These calculated values have been blurred a little, so none is exact.

The short answer is that the approximate r²SCAN (VASP, relaxed) ΦBn shift for C in a void on the film side of the a-Ti0.50Ge0.50/Ge interface (sample 2, site 1, coordinated by 3 Ti and 1 Ge) is about 0.04 eV.
[approximate r²SCAN (VASP, relaxed, force limit: 0.01)] The ΦBn shift for the amorphous Ti0.50(Si,Ge)0.50 contact to Si0.5Ge0.5 with Ge replaced by Ga at film site 11 (neighbouring atoms 5 Ti, 2 Ge and 1 Si, sample 11) is 0.15 eV.
We report the approximate r²SCAN (VASP, relaxed) ΦBn shift for sample 26 of silicon contacted by amorphous Ti0.50Si0.50 with the Si atom at site 2 of plane 2 (adjacent to 1 Ti and 4 Si) replaced by B as about 0.25 eV.
Estimated ΦBn shift for the gallium impurity occupying silicon site 3 in plane 2, surrounded by 4 Si, at an amorphous Zr0.50Si0.50 contact on silicon (sample 1) (approximate r²SCAN (VASP, relaxed)): 0.29 eV.
In this work, the ΦBn shift for Sb for Si in plane 2 (site 4, with 2 Ti and 3 Si as neighbours) at a contact of amorphous Ti0.50Si0.50 on Si, sample 23 at the approximate r²SCAN (VASP, relaxed) level is about -0.2 eV.
